| Crystal | Symmetry | System | Theory | Remark | Result |
|---|---|---|---|---|---|
| SiSeS | Cmmm | Cr on Si's site | ML-r2SCAN+rVV10 with HSE06 band edges | further charges may be stable | (0/−1) CTL above the VBM 1.50 eV |
| NbSi7O16 | P1 | - | ML-r2SCAN meta-GGA | - | heat of formation -2.93 eV atom⁻¹ |
| β-Al0.75In0.25GaO3/β-Al0.25In0.5Ga1.25O3 heterojunction (substrate: β-Al0.25In0.5Ga1.25O3(−201)) | - | - | an ML model of a dielectric-dependent hybrid + spin-orbit coupling | this method failed a lab check | VBO (β-Al0.75In0.25GaO3 − β-Al0.25In0.5Ga1.25O3) -0.21 eV |
| RhBa2SbO6 | No. 14 | - | ML-r2SCAN meta-GGA | - | valence-band hole effective mass 3.3 mₑ |